Crystal  Space group  Case  Functional  Migration barrier [eV]
Pd2Ge  Pnma  Pd migration by the interstitial mechanism, path: the easiest  ML-r2SCAN on a learned potential's paths  0.38
MgGeIrO6  P-31c, trigonal  O vacancy hopping, ion charge: -2, path: the easiest  ML-r2SCAN on a learned potential's paths  1.32
Cs2Ru(CSe)Cl5·2H2O  P21/c  Cs migration by the vacancy mechanism, charge: 1, path: the easiest  ML-HSE06 on a learned potential's paths  0.41
Gd2Cd4Te4S3  P-43m, cubic  Cd vacancy hopping, ion charge: 2, path: the easiest  ML-HSE06 on a learned potential's paths  0.69
Cd3ZnSe4 (cadmium zinc selenide)  I-42m, tetragonal  Cd vacancy hopping, ion charge: 1, path: the easiest  ML-r2SCAN on a learned potential's paths  0.94
Yb5In3C4  P4/mbm  C migration by the vacancy mechanism, path: the easiest  ML-r2SCAN on a learned potential's paths  2.40
CaTe3Pd3Pt  Cmmm, orthorhombic  Te vacancy hopping, path: the easiest  ML-r2SCAN on a learned potential's paths  0.99
Ti3Ge  Pm-3n  Ti migration by the vacancy mechanism, path: the easiest  ML-r2SCAN on a learned potential's paths  0.44
Ca5Nb4O15 (calcium niobium oxide)  P-3c1, trigonal  migration of the Ca interstitial, ion charge: 2, path: the easiest  ML-r2SCAN on a learned potential's paths  0.58
Hf2SnN4  Imma  Sn migration by the interstitial mechanism, charge: 2, path: the easiest  ML-HSE06 on a learned potential's paths  0.98
Ba3BeS4 (barium beryllium sulfide)  I-42m, tetragonal  Ba vacancy hopping, ion charge: 2, path: the easiest  ML-r2SCAN on a learned potential's paths  0.86
AuSi2  P4332  Si migration by the interstitial mechanism, path: the easiest  ML-r2SCAN on a learned potential's paths  0.44
RaSnO3 (radium tin oxide)  Pm-3m, cubic  Ra vacancy hopping, ion charge: 2, path: the easiest  ML-r2SCAN on a learned potential's paths  4.52
MgSiP2  I-42d  Mg migration by the interstitial mechanism, charge: 2, path: the easiest  ML-HSE06 on a learned potential's paths  0.32
LiBaBS3  P21/c  S migration by the interstitial mechanism, path: the easiest  ML-r2SCAN+rVV10 on a learned potential's paths  0.51
CuZn4Sn3P16O48  P1, triclinic  O vacancy hopping, ion charge: -2, path: the easiest  ML-r2SCAN on a learned potential's paths  0.81
BaFeF4 (barium iron fluoride)  Cmc21, orthorhombic  Ba vacancy hopping, ion charge: 2, path: the easiest  ML-HSE06 on a learned potential's paths  1.31
LaGeO2N  C2/c, monoclinic  N vacancy hopping, ion charge: 2, path: the easiest  ML-HSE06 on a learned potential's paths  1.30
BaCa3Si2 (barium calcium silicide)  P4122, tetragonal  migration of the Si interstitial, path: the easiest  ML-r2SCAN on a learned potential's paths  0.81
KAgGeS3  Pc, monoclinic  Ge vacancy hopping, ion charge: 2, path: the easiest  ML-r2SCAN on a learned potential's paths  0.83
Y7InFe8F48 (yttrium indium iron fluoride)  C2/m, monoclinic  F vacancy hopping, ion charge: -1, path: the easiest  ML-HSE06 on a learned potential's paths  0.60
Li3YSe3 (lithium yttrium selenide)  R-3, rhombohedral  migration of the Se interstitial, path: the easiest  ML-HSE06 on a learned potential's paths  0.46
NiTeO4  P2/c, monoclinic  Ni vacancy hopping, ion charge: 2, path: the easiest  ML-HSE06 on a learned potential's paths  2.08
PmMg5SbN6  C2/c, monoclinic  Mg vacancy hopping, ion charge: 2, path: the easiest  ML-HSE06 on a learned potential's paths  1.31
SrAl4O7 (strontium aluminum oxide)  C2/c, monoclinic  Sr vacancy hopping, ion charge: 2, path: the easiest  ML-HSE06 on a learned potential's paths  3.01
Na2MgGeTe4  I-42m, tetragonal  Na vacancy hopping, ion charge: 1, path: the easiest  ML-r2SCAN+rVV10 on a learned potential's paths  0.44
intermetallic Zr2Hf2Rh  I4/mmm, tetragonal  Hf vacancy hopping, path: the easiest  ML-r2SCAN on a learned potential's paths  1.02
Ga3S2Te  Cmc21  Ga migration by the vacancy mechanism, path: the easiest  ML-r2SCAN+rVV10 on a learned potential's paths  0.91
Mg4Zn3Hg9Te12S4  I-42m, tetragonal  Zn vacancy hopping, ion charge: 2, path: the easiest  ML-HSE06 on a learned potential's paths  1.11
Be2CdS3 (beryllium cadmium sulfide)  Cc, monoclinic  migration of the Cd interstitial, ion charge: 2, path: the easiest  ML-r2SCAN+rVV10 on a learned potential's paths  0.47
Sc2W2O9 (scandium tungsten oxide)  P-1, triclinic  Sc vacancy hopping, ion charge: 3, path: the easiest  ML-r2SCAN on a learned potential's paths  2.26
Si3P4  I-42m  P migration by the vacancy mechanism, charge: 2, path: the easiest  ML-HSE06 on a learned potential's paths  1.02